{"compound": "NaH5C5NO4", "space_group": "P1", "method": "ML-HSE06 hybrid DFT", "estimated VBM–CBM gap [eV]": 3.5}
{"compound": "Bi3Al5O12", "space_group": "Ia-3d", "method": "ML-HSE06 hybrid DFT", "estimated VBM–CBM gap [eV]": 4.4}
{"compound": "K4SeSO2F8", "space_group": "Pbam", "method": "ML-HSE06 hybrid DFT", "estimated VBM–CBM gap [eV]": 5.9}
{"compound": "LaAlWO6", "space_group": "P-31c", "method": "ML-HSE06 hybrid DFT", "estimated VBM–CBM gap [eV]": 4.5}
{"compound": "Rb3V2AsO8", "space_group": "P1", "method": "ML-GW (G₀W₀@r2SCAN)", "estimated VBM–CBM gap [eV]": 5.7}
{"compound": "HgBeSeS", "space_group": "Cc", "method": "ML-HSE06 hybrid DFT", "estimated VBM–CBM gap [eV]": 2.1}
{"compound": "Zn3PtCr8S16", "space_group": "P-4m2", "method": "ML-HSE06 hybrid DFT", "estimated VBM–CBM gap [eV]": 0.9}
{"compound": "Pt3GeO8", "space_group": "P2/m", "method": "ML-HSE06 hybrid DFT", "estimated VBM–CBM gap [eV]": 1.9}